# Predictions of a model fitted to DFT for known or invented materials

Compound & Symmetry & Theory & Highest polar longitudinal frequency [cm-1] \\
\hline
Rb4Na2Mo3W6Cl24 & Pm & ML-r²SCAN+U and HSE06 & 348 \\